a-MgO–Al<sub>2</sub>O<sub>3</sub>–SiO<sub>2</sub>–B<sub>2</sub>O<sub>3</sub> (39.5 mol% MgO, 16.6 mol% Al<sub>2</sub>O<sub>3</sub>, 33.1 mol% SiO<sub>2</sub>, 10.8 mol% B<sub>2</sub>O<sub>3</sub>) by ML-r2SCAN with HSE06's shift (remark: a learned potential made the glass; this method failed a lab check) => estimated E<sub>g</sub> (Tauc) 6.03 eV
a-Al<sub>2</sub>O<sub>3</sub>–SiO<sub>2</sub>–GeO<sub>2</sub> (28.2 mol% Al<sub>2</sub>O<sub>3</sub>, 44.9 mol% SiO<sub>2</sub>, 26.9 mol% GeO<sub>2</sub>) by ML-r2SCAN+rVV10 (remark: a learned potential made the glass) => mass density (ρ) 2.96 g/cm3
Fr<sub>2</sub>O<sub>2</sub>Sr (I4/mmm, No. 139) by ML-r2SCAN+U+rVV10 => m<sub>e</sub>* 0.34 m_0
AgAsRb<sub>2</sub> (Cmcm, No. 63) by ML-r2SCAN+rVV10 => hole effective mass 3.24 m_0
SrInMoF6 (P-31c), (0001) surface by ML-r2SCAN+U => specific surface energy 0.05 J m⁻²
AlO<sub>6</sub>RuSr<sub>2</sub> (Fm-3m, No. 225) by ML-DD-r2SCANH with spin-orbit coupling => estimated electronic band gap 2.24 eV
Cu2InCrO4 (P-3m1), at 300 K by ML-r2SCAN+U => lattice thermal conductivity κ<sub>pure</sub> of isotopically pure material 31.7 W m⁻¹ K⁻¹
ZnCrN2 (Pna21), Zn migration by the vacancy mechanism, path: the easiest by ML-r2SCAN on a learned potential's paths => migration energy 0.94 eV
Cd8Se7Te (P-1), (011) surface by ML-r2SCAN+rVV10 => specific surface energy 0.42 J m⁻²
Rb2CuNbTe4 (Fddd), temperature: 300 by ML-r2SCAN+rVV10 => κ<sub>L</sub> (avg., isotopically pure, 300 K, r2SCAN-BTE) 0.53 W m⁻¹ K⁻¹
B<sub>2</sub>CoY (Pnma, No. 62), (001) facet by ML-DFT-r2SCAN => specific surface energy 2.10 J m⁻²
C<sub>5</sub>Ti<sub>4</sub>Y (P2<sub>1</sub>/m, No. 11) by ML-DFT-r2SCAN => enthalpy of formation -0.74 eV atom⁻¹
Nd<sub>14</sub>O<sub>20</sub>Se (P-3, No. 147) by ML-r2SCAN+U (remark: 4f levels left out) => estimated electronic band gap 3.51 eV
Br<sub>6</sub>Cs<sub>2</sub>Ra (P-1, No. 2) by ML-r2SCAN+rVV10 => m<sub>e</sub>* 6.9 m_0
BiCuGe<sub>2</sub>S<sub>6</sub> (Pccn, No. 56) by ML-DFT-r2SCAN => electronic dielectric permittivity ε<sub>el</sub> (r2SCAN meta-GGA) 7.21
a-In<sub>2</sub>O<sub>3</sub>–SnO<sub>2</sub>–ZrO<sub>2</sub>–Ga<sub>2</sub>O<sub>3</sub> (32.6 mol% In<sub>2</sub>O<sub>3</sub>, 38.9 mol% SnO<sub>2</sub>, 22.2 mol% ZrO<sub>2</sub>, 6.2 mol% Ga<sub>2</sub>O<sub>3</sub>) by ML-DFT-r2SCAN (remark: a learned potential made the glass) => static relative permittivity 16.4